Machine-learning estimates

At the ML-r2SCAN+rVV10 level, tetragonal YSi2(001) on ZnAl2O4(110) shows a minimum distance across the interface d_min of 1.71 angstrom.
At the ML-r2SCAN+rVV10 level, PtSe2(0001) on Al(111), lattice match 3 shows a minimum distance across the interface d_min of 2.56 angstrom.
At the ML-r2SCAN+rVV10 level, Na(111) on NiB(010) shows a minimum distance across the interface d_min of 2.62 angstrom.
According to ML-r2SCAN+rVV10, CaHCl(001) on Si(110), lattice match 2 has a minimum distance across the interface d_min of 3.21 angstrom.
According to ML-r2SCAN+rVV10, K2SO4(100) on hexagonal MoTe2(0001) has a minimum distance across the interface d_min of 3.40 angstrom.
At the ML-r2SCAN+rVV10 level, Cu3Ge(001) on TiO2(101) (P42/mnm), lattice match 2 shows a minimum distance across the interface d_min of 1.96 angstrom.
At the ML-r2SCAN+rVV10 level, Fm-3m TiN(100) on P21/c La2Si2O7(001) shows a minimum distance across the interface d_min of 1.99 angstrom.
According to ML-r2SCAN+rVV10, monoclinic Ga2O3(100) on SnSe(100) (Pnma) has a minimum distance across the interface d_min of 3.02 angstrom.
According to ML-r2SCAN+rVV10, SnO2(110) on Hf3Si2(100) has a minimum distance across the interface d_min of 1.94 angstrom.
According to ML-r2SCAN+rVV10, W5Si3(110) on RbTbSe2(10-14), lattice match 2 has a minimum distance across the interface d_min of 2.56 angstrom.
According to ML-r2SCAN+rVV10, TaAs(001) on NaBr(100) has a minimum distance across the interface d_min of 2.85 angstrom.
At the ML-r2SCAN+rVV10 level, ZrIr3(100) on SiGe(110) shows a minimum distance across the interface d_min of 2.29 angstrom.